Estimates for ideal, clean interfaces

- fcc Al (100)/tetragonal MoSi2 (001): ML-estimated r²SCAN+rVV10 work of separation 2.38 J/m²